{"compound": "YGeCd", "space_group": "Cmcm, No. 63", "method": "ML-r2SCAN", "modulus of rigidity [GPa]": 43.1}
{"compound": "Sc8Zn2Ni3GeAu2", "space_group": "Cmcm, No. 63", "method": "ML-r2SCAN", "modulus of rigidity [GPa]": 42.6}
{"compound": "AlMgRh2", "space_group": "Fm-3m, No. 225", "method": "ML-r2SCAN", "modulus of rigidity [GPa]": 99}
{"compound": "Hg9Rh4Sm11", "space_group": "Cmmm, No. 65", "method": "ML-r2SCAN", "modulus of rigidity [GPa]": 27.3}